Au13 Pt2 (P-6m2) by ML-DFT-r2SCAN -> states at the Fermi level 0.31 per eV per atom
Sr8CoNb6O24 (P-3m1) by ML-r²SCAN+U -> hole mass (in the ab plane) 3 m_e
Fe(110)/CaF2(110) interface by ML-r²SCAN+rVV10 -> interface dipole 2.4 eV
La6 N8 Pd1 Pt1 Sr6 (Amm2) by ML-DFT-r2SCAN -> volume 22 Å³/atom